Surrogate-model predictions

At the ML-predicted r2SCAN+rVV10 level, the hexagonal LaZn5(11-21)/tetragonal TiAl3(101) interface shows a work per unit area to separate the interface into two free surfaces of 2.72 J m⁻². According to ML-predicted r2SCAN+rVV10, P63/mmc TiSe(10-10) on P2/c ZnWO4(111) (remark: this method failed a lab check: work of separation) has a work per unit area to separate the interface into two free surfaces of 0.76 J m⁻².